Estimates, from a fitted model

For each compound: ML-estimated static permittivity; ML-estimated highest phonon frequency [cm-1]; ML-estimated atomic volume [Å³]
hexagonal La<sub>0.99</sub>Ca<sub>0.01</sub>MnO<sub>3</sub> (P6<sub>3</sub>cm) is 19.4, 640, 12.47
ZrNb<sub>2</sub>NiO<sub>8</sub> is 24.0, 870, 11.37
AgGaTiO<sub>4</sub> is 15.5, 820, 12.35
HfPrNbO<sub>6</sub> is 31.4, 840, 13.14
Ca4ScB3O10 is 10.7, 1300, 11.94
SrHf(SiO<sub>3</sub>)<sub>3</sub> is 7.8, 1100, 13.47
LiBAsClO<sub>7</sub> is 5.7, 1300, 12.42
NaPO<sub>2</sub> is 5.9, 1000, 13.83